Estimates, from a fitted model

Columns: ML-estimated characteristic Debye temperature [K]; ML-estimated thermal conductivity k [W/(cm K)]; ML-estimated formation enthalpy [eV atom⁻¹]
LuCo0.3Fe0.7C2: 422, 0.064, -0.37
Cu2Zr4O (Fd-3m): 279, 0.0467, -1.0
EuSbPb2S6: 196, 0.0068, -0.8
WBiPr3O6S3: 294, 0.0139, -2.5
ZnDy2As2: 284, 0.0165, -1.2
Fe2Mn (P6_3/mmc): 451, 0.172, -0.02
Co8Al (I4/mmm): 455, 0.51, -0.12
ScTm2B6C3 (P6/mmm): 626, 0.263, -0.63
Li0.14Sr0.86: 146, 0.209, 0.00
TbSi3Pt: 361, 0.188, -0.8
Sn0.4Mn0.6Te: 176, 0.0122, -0.42
SPt2Ti2: 284, 0.0314, -1.0
Ni0.36B1.64Mo0.809Cl0.034: 725, 0.278, -0.46
Cs0.3TaS1.4Se0.6: 184, 0.0222, -1.2
NiSrScO4: 453, 0.0289, -2.7
Hf2SeSi: 333, 0.176, -1.1
Pt7Bi4Eu3: 153, 0.101, -0.73
Hf2.32Ni2Sn0.68 (P4_2/mnm): 299, 0.116, -0.57
Hf0.68Ta0.32 (P63/mmc): 156, 0.157, -0.06
Al6InGe6: 307, 0.065, -0.06
Tb2Pd2Br: 196, 0.138, -1.2
Ba2Tb0.3Nd0.7NbCe0.018O6.036: 384, 0.0165, -3.4
MgBaLaO4: 397, 0.0236, -3.2
Pd6N6C: 316, 0.118, 0.23